Rough figures, taken from calculations and perturbed at random

| Formula | Symmetry | Case | Functional | E_bind (Al_Ge′ + N_O′ → (Al_Ge-N_O)′′, positive if bound) [eV] |
|---|---|---|---|---|
| alpha-quartz GeO2 | P3121 | Al on Ge's site next to N on O's site | approximate HSE06 | -1.34 |